Estimated by a model fitted to DFT

With surrogate r2SCAN+rVV10, we obtain for P-3m1 Ta2C(01-11) on I4/m Hf5Te4(110) a work of separation of 1.96 J/m².
Calculations on R32 Ni3Se2(01-12) on Aea2 Si2CN4(100) with surrogate r2SCAN+rVV10 (remark: this method failed a lab check: work of separation) yield a work of separation of 0.52 J/m².
With surrogate r2SCAN+rVV10, we obtain for tetragonal CoPt (100) grown on half-Heusler TaRuSb (110) (remark: this method failed a lab check: work of separation) a work of separation of 3.81 J/m².
With surrogate r2SCAN+rVV10, we obtain for R3c BiAlO3(11-20) on R-3m RbSmO2(10-14) a work of separation of 1.21 J/m².
With surrogate r2SCAN+rVV10, we obtain for tetragonal Mn$_{3}$Ga (001) grown on cubic ZrB$_{12}$ (111) a work of separation of 5.25 J/m².
With surrogate r2SCAN+rVV10, we obtain for D019 Ti$_{3}$Al (0001) grown on tetragonal YPO$_{4}$ (110) (remark: this method failed a lab check: work of separation) a work of separation of 1.8 J/m².
With surrogate r2SCAN+rVV10, we obtain for Im-3m W(111) on R-3 CaPtF6(01-12) (remark: this method failed a lab check: work of separation) a work of separation of 3 J/m².
Calculations on Fm-3m Pd(111) on Fm-3m HfO2(111) with surrogate r2SCAN+rVV10 (remark: this method failed a lab check: work of separation) yield a work of separation of 1.23 J/m².